Estimates only: a machine-learned model predicted what each named method would give, and no value below is a calculation or measurement. Some random noise has been added.

Method: ML-estimated r2SCAN; property: work of separation (relaxed, with the impurity staying on whichever surface gives the lower energy); structure: Cu(111) in contact with molybdite-structured MoO3(100) across an interface containing 8.1 atoms of Cl per square nanometre (remark: not checked against measurements); value: 0.0 J/m².
As for Pb(111) on Ti-terminated 211 MAX-structured Ti2AlC(0001) with 5.5 atoms/nm² of O trapped beneath the film (remark: not checked against measurements), the relaxed work of adhesion with ML-estimated r2SCAN comes out at about 0.8 J/m².
For substitutional S on the Si site at the plane of contact between Be (hcp) and SiGe(001) (remark: an idealized interface), the ML-estimated r2SCAN minimum segregation energy (interface minus semiconductor interior, at the most favourable site) is -1.9 eV.
ML-estimated HSE06 puts the incremental interstitial binding energy for the complex formed when an extra W atom between lattice sites joins a single N4V defect in Si-I (remark: all defects neutral) at 0.0 eV.
Modelling a vacancy of Ti next to In on Ti's site in rutile TiO2 (P42/mnm) with ML-estimated HSE06, one finds that the E_bind (> 0 is attractive) for neutral defects is -1.2 eV.
